Estimated by a model fitted to DFT

formula & space group & system & theory & result \\
\hline
LaAlO3 & R-3c & interstitial copper diffusion, rhombohedral, charge 0 & estimated r2SCAN & migration energy 1.27 eV \\
SiC & F-43m & F hopping via vacancies, 3C, on C's site, paired with a vacancy of C, charge +1 & ML-r2SCAN & kinetic barrier to long-range diffusion 4.24 eV \\
GeO2 & P42/mnm & nitrogen hopping via vacancies, rutile, on O's site, paired with a vacancy of O, charge -1 & estimated HSE06 & hopping barrier for long-range diffusion 3.77 eV \\
InP & F-43m & -2 state of substitutional W on the In sublattice diffusing with a In vacancy, zinc-blende & ML-predicted r2SCAN & migration barrier 2.03 eV \\